Estimates from a network trained on simulations for materials that may not exist (not calculations)

ML-r²SCAN gives Al₁₀Ga₃O₁₇ (space group Cmcm, No. 63) a ΔE_f of -2.90 eV atom⁻¹.

ML-r²SCAN predicts that Cd₂PmTe (space group Cmcm, No. 63) has a room-temperature resistivity of 47 μΩ·cm.

ML-r²SCAN gives Be₂BO₃H (space group R3̄c, No. 167) (at 300 kelvin) a lattice thermal conductivity κ_l in the absence of isotopic disorder of 25.7 W/(m·K).

ML-r²SCAN+rVV10 gives CrV₂Ta₂Se₂S₈ (space group Pm, No. 6) a ΔE_f of -1.07 eV atom⁻¹.

ML-r²SCAN+rVV10 predicts that monolayer MoSSe (Se side down) in contact with titanium diselenide has an ideal work of separation (unrelaxed) of 0.28 J m-2.

an ML model of a dielectric-dependent hybrid with spin–orbit coupling gives La0.5Y0.5Al0.25Sc0.75O3/LaAlO3 on CaHfO3(001) (remark: this method failed a lab check) a conduction band discontinuity ΔE_c (positive if higher in LaAlO₃) of -0.98 eV.

ML-r²SCAN with hybrid band edges predicts that amorphous Zr0.9P0.1O2.05 on SiGe3 (remark: a learned potential made the glass; this method failed a lab check) has a conduction band discontinuity ΔE_c (positive if higher in Zr₀.₉P₀.₁O₂.₀₅) of 1.95 eV.

ML-r²SCAN+rVV10 predicts that Pt3Sn(111) on NaTaO3(120) (orthorhombic perovskite structure) (remark: this method failed a lab check) has a reversible work per unit area to separate the interface into two free surfaces of 0.66 J m-2.